Machine-learning estimates (not simulated directly).

Within ML-r2SCAN, VAg$_{5}$Mg$_{6}$ (Cmmm) is found to have an estimated band gap of 0.0 eV.
Within ML-r²SCAN+rVV10, a film of CuAl(10$\bar{1}$) on BaAl$_{2}$Te$_{4}$(100) (remark: this method failed a lab check) is found to have a work of separation of 0.6 J/m².
the (101) PtDyGe surface (Pnma) was studied in ML-r2SCAN, where its adsorption energy of CO by r2SCAN equals -1.4 eV.
Within ML-r2SCAN, amorphous Fe55B31C9Cr5 (remark: a learned potential made the glass) is found to have a density of 6.9 g/cm³.
Within ML-r2SCAN, amorphous Zr44Si43Ta13 oxide (remark: a learned potential made the glass) is found to have a static dielectric constant of 11.
BaCo$_{2}$As$_{2}$O$_{8}$ (P2$_{1}$/c) was studied in ML-r²SCAN+U, where its shear modulus equals 28 GPa.
Within ML-r2SCAN, Sc$_{4}$GeCBi (Cmcm) is found to have a shear modulus of 51 GPa.
Fe$_{2}$BiLaO$_{6}$ (C2/m) was studied in ML-r2SCAN, where its estimated band gap equals 1.7 eV.
GaAs/In0.3125Ga0.6875As0.3125P0.6875 on GaAs(110) was studied in ML-HSE06 + SOC (remark: this method failed a lab check), where its hole barrier from the first layer into the second equals 0.3 eV.
Within an ML model of a dielectric-dependent hybrid + SOC, a Pb$_{0.5}$Ba$_{0.5}$TiO$_{3}$/BaZrO$_{3}$ heterostructure (substrate: BaSn$_{0.5}$Ti$_{0.5}$O$_{3}$(001)) (remark: this method failed a lab check) is found to have an electron barrier from the first layer into the second of 1.6 eV.
the (001) La$_{2}$HfY$_{2}$Se surface (I4/mmm) was studied in ML-r2SCAN, where its surface energy equals 0.7 J/m².
a film of YF$_{3}$(010) on Co$_{2}$FeAl(110) was studied in ML-r²SCAN+rVV10 (remark: this method failed a lab check), where its work of separation equals 0.7 J/m².